Estimated by a model fitted to DFT

With ML-estimated DFT-HSE06, we obtain for manganese at an interstitial site adjacent to hydrogen at an interstitial site in Si a binding energy (positive if they attract) (between neutral defects) of 2.22 eV. Calculations on Ge on C's site next to Ge on Si's site in 4H-SiC (P63mc) with ML-predicted DFT-HSE06 yield a binding energy (positive if they attract) (Ge_C(0) + Ge_Si(0) → Ge_C–Ge_Si(0)) of -0.1 eV. With ML-DFT-HSE06, we obtain for Ge on Zn's site next to a vacancy of O in wurtzite ZnO (P63mc) a binding energy (positive if they attract) (Ge_Zn(+2) + v_O(+2) → Ge_Zn–v_O(+4)) of -1.93 eV. Calculations on hydrogen at an interstitial site adjacent to phosphorus substituting for oxygen in baddeleyite-type HfO2 with ML-predicted DFT-HSE06 yield a binding energy (positive if they attract) (P_O(+7) + H_i(+1) → P_O–H_i(+8)) of -1.3 eV. With estimated DFT-HSE06, we obtain for a vacancy of O next to interstitial H in α-quartz SiO2 (P3221) a binding energy (positive if they attract) (between neutral defects) of 1.08 eV. With ML-estimated DFT-HSE06, we obtain for sulfur substituting for oxygen adjacent to phosphorus substituting for oxygen in bixbyite In2O3 a binding energy (positive if they attract) (P_O(+5) + S_O(+2) → P_O–S_O(+7)) of -1.67 eV. With ML-estimated DFT-HSE06, we obtain for Al on Zr's site next to W on Zr's site in monoclinic ZrO2 (P21/c) a binding energy (positive if they attract) (Al_Zr(-1) + W_Zr(+1) → Al_Zr–W_Zr(0)) of 0.41 eV. Calculations on chlorine at an interstitial site adjacent to a monovacancy in diamond (C) with ML-DFT-HSE06 yield a binding energy (positive if they attract) (v_C(-1) + Cl_i(0) → v_C–Cl_i(-1)) of 7.7 eV. With estimated DFT-HSE06, we obtain for oxygen substituting for arsenic adjacent to germanium substituting for gallium in GaAs a binding energy (positive if they attract) (between neutral defects) of 1.45 eV. With surrogate DFT-HSE06, we obtain for fluorine at an interstitial site adjacent to a hafnium-site vacancy in ordered Hf0.5Zr0.5O2 (Pc) (alloy with ordered site occupancy) a binding energy (positive if they attract) (Fermi level at the conduction band's bottom) of 0.33 eV. Calculations on a tungsten-site vacancy adjacent to copper substituting for tungsten in 2H-WS2 (P63/mmc) with surrogate DFT-HSE06 yield a binding energy (positive if they attract) (Cu_W(-1) + v_W(-1) → Cu_W–v_W(-2)) of 1.08 eV. With surrogate DFT-HSE06, we obtain for zirconium substituting for silicon adjacent to arsenic substituting for nitrogen in β-Si3N4 a binding energy (positive if they attract) (As_N(0) + Zr_Si(0) → As_N–Zr_Si(0)) of -0.04 eV.